Approximate values from a learned model for known or invented materials.

## amorphous SiO2/HfO2 with an oxide layer of 50% Ce and 50% Pm
ML-r2SCAN meta-GGA results
remark: a learned potential made the glass; this method failed a lab check; the HfO2 is largely crystalline
threshold shift: -0.506 V

## La2Sm2ScCuRh4 (space group R3m)
ML-r2SCAN meta-GGA results
plasma frequency: 3.33 eV

## bcc tungsten, dilute Al solute
ML-r2SCAN meta-GGA results
heat of solution from its element: 0.02 eV

## In3GaP4 (space group P-43m), Ga and In on each other's sites, charge: 0
ML-r2SCAN+rVV10 results
energy to exchange two nearby atoms: -0.13 eV

## CoSn2–Si(001) interface
ML-r2SCAN with HSE06 band edges results
remark: this method failed a lab check
electron barrier: 0.60 eV

## Li2InGaBi4Te2 (space group R-3m)
ML-r2SCAN meta-GGA results
resistivity at 300 K: 77 μΩ cm

## AlAs0.4375Sb0.5625/GaAs0.0625Sb0.9375 heterojunction, strained to InP (110)
ML-HSE06 + spin-orbit coupling results
remark: this method failed a lab check
hole barrier from the first layer into the second: -0.84 eV

## Cs2As2S3O3 (space group P-1), neutral S vacancy, S-rich
ML-r2SCAN meta-GGA results
formation energy: 0.79 eV

## a-Si–Al–O–N (24.2 at.% Si, 15.5 at.% Al, 37.4 at.% O and 22.9 at.% N)
ML-r2SCAN+rVV10 results
remark: a learned potential made the glass
formation energy: -2.25 eV/atom

## amorphous Nb72Si28 oxynitride with 42% N
ML-r2SCAN+rVV10 results
remark: a learned potential made the glass
Young's modulus: 121 GPa

## C7H12O10SZn (space group Cc)
ML-r2SCAN+rVV10 results
hole mass: 9.0 m_e

## Mg5MnZn6 (space group Immm)
ML-r2SCAN meta-GGA results
formation energy: -0.07 eV per atom

## La3Y2Tl2Au3Se10 (space group P21/c)
ML-r2SCAN meta-GGA results
mean electron effective mass: 0.64 electron masses

## Cd3GeAs2S2 (space group I-4m2), H_i center
ML-HSE06 hybrid DFT results
remark: further charges may be stable
transition level above valence band (+1/0): 0.93 eV

## a-W–Bi–O (17 at.% W, 12.8 at.% Bi and 70.2 at.% O)
ML-r2SCAN+rVV10 results
remark: a learned potential made the glass
density: 6.99 g/cm³

## (0001) Gd2Fe12P7 surface (space group P-6m2)
ML-r2SCAN+rVV10 results
surface energy: 2.05 J/m²

## In0.125Al0.8125Ga0.0625N/Al0.8125Ga0.1875N heterojunction, strained to GaN (0001)
ML-HSE06 + spin-orbit coupling results
remark: this method failed a lab check
electron barrier from the first layer into the second: 0.47 eV

## Ba5Cu3Ag2O12 (space group Pbcn)
ML-r2SCAN meta-GGA results
bulk modulus: 86 GPa

## TlSnVCl6 (space group P312)
ML-r2SCAN+U+rVV10 results
mean electron effective mass: 4.8 electron masses

## MnSi–β-Ga2O3(100) interface
ML-r2SCAN with HSE06 band edges results
remark: this method failed a lab check
electron barrier: 0.24 eV

## Cs12Na2BeCd3Te11 (space group Pnma)
ML-r2SCAN+rVV10 results
mean electron effective mass: 0.41 electron masses

## P-4m2 AlInAs2(001) [zincblende (100)]/Pa-3 PtAs2(100) heterojunction
ML-r2SCAN+rVV10 with HSE06 band edges results
valence offset (film less substrate): -0.37 eV

## a-BaMgSi (atomic ratio Ba:Mg:Si = 27:27:46)
ML-r2SCAN meta-GGA results
remark: a learned potential made the glass
formation energy: -0.28 eV/atom

## Tl2Al2Si3O10 (space group Fdd2)
ML-r2SCAN meta-GGA results
hole mass: 6.6 m_e